Rough figures, taken from calculations and perturbed at random.

Question: For C_{O}-Zr_{Al} in α-Al2O3 (R-3c, no. 167) (remark: C_O–Zr_Al(+7) has rearranged away from the named sites; C_O–Zr_Al(+7) may not be converged; the host may rearrange around C_O–Zr_Al(+7); C_O(+6) may not be converged), what is the pairing energy (positive means attraction) for Fermi level at the valence band maximum in approximate HSE06 hybrid DFT? Answer: -2.4 eV.
Here the 3D migration barrier for nitrogen interstitial migration in rutile GeO2 (1- charge state) is given by approximate r2SCAN meta-GGA as 1.9 eV.
Q: What is the approximate HSE06 hybrid DFT pairing energy (positive means attraction) for (V_{Si}-F_{i})′′ formed from V_{Si}′ + F_{i}′ for V_{Si}-F_{i} in 4H-CSi (P63mc, no. 186) (remark: v_Si–F_i can rearrange into a lower defect; v_Si can rearrange into a lower defect)? A: about 2.32 eV.
Evaluating the E(impurity at interface) − E(impurity in bulk Ge) for substitutional B on the Ge site at the GaAs/Ge(110) interface (1.46×10¹⁴ atoms/cm²) with approximate HSE06 hybrid DFT gives 0.06 eV.
Here the energy difference ΔE (substitutional site in the 2nd Si atomic plane minus main interfacial site) for Si0.5Ge0.5 on (110) Si with Pb substitution for either Ge or Si at the interface (1.19×10¹⁴ atoms/cm²) (remark: the alloy is an ordered stand-in) is given by approximate r2SCAN meta-GGA as 0.0 eV.
Here the ΔE_seg per defect for the Cu Σ11(113) grain boundary with C at interstitial site 1 and S substituted at the loose site is given by approximate r²SCAN (Ansatz, relaxing) as about -0.6 eV.
Here the dopant energy on the In sublattice deep inside In0.5Ga0.5P, relative to the primary interface site for iron sitting on gallium or indium sites where the In0.5Ga0.5P layer meets the underlying GaAs(001) (1.56×10¹⁴ atoms/cm²) is given by approximate r2SCAN meta-GGA as 0.05 eV.
System: bromine interstitial migration in θ-Al2O3 (1- charge state) (remark: In r2SCAN a form with the displaced host atom further from the guest, or the host further rearranged, lies up to 0.5 eV below the lowest compact form); functional: approximate HSE06 hybrid DFT; migration energy (E_m) parallel to [0 1 0]: about 1.3 eV.
Modelling interstitial carbon occupying a film void with no near neighbours (site 1) in model 4 of the amorphous Ti0.33Si0.67-on-silicon contact with approximate r²SCAN (VASP, relaxed, force limit: 0.01), one finds that the energy of segregation from the bulk is about -0.18 eV.
Our approximate HSE06 hybrid DFT estimate of the pairing energy (positive means attraction) for neutral pair from neutral constituents for H_{i}-H_{i} in rutile O2Sn is -0.2 eV.
Our approximate HSE06 hybrid DFT estimate of the pairing energy (positive means attraction) for Fermi level at the conduction band minimum for W_{Mo}-H_{i} in 2H-MoS2 is 0.04 eV.
[approximate r²SCAN+rVV10 with HSE06 band edges] The conduction-band edge of the film above that of the substrate for CaO2(001) (I4/mmm) on top of TiS3(001) (P21/m) is about 3.32 eV.
Entry for Si in place of Ge at the interface of GaAs on Ge(110) (1.46×10¹⁴ per cm²): approximate r2SCAN meta-GGA change in the band discontinuities (GaAs minus germanium) = about 0.0 eV.
The approximate HSE06 hybrid DFT result for the valence-band edge of Si0.5Ge0.5 above that of Si of the Si0.5Ge0.5/Si(111) interface (remark: the alloy is an ordered stand-in) is 0.2 eV.
The approximate r²SCAN+rVV10 with HSE06 band edges number for the valence-band edge of the bottom layer above that of the top layer of a vertical Cu2WS4/GaS heterostructure of monolayers (remark: this method failed a lab check: barrier for holes) is about -0.14 eV.
If you need the conduction-band edge of the second layer above that of the first layer for the junction between LaAlO3 and SrGeO3 on a (001) LaAlO3 substrate (remark: this method failed a lab check: barrier for electrons), approximate dielectric-dependent hybrid + spin-orbit coupling gives -3.1 eV.
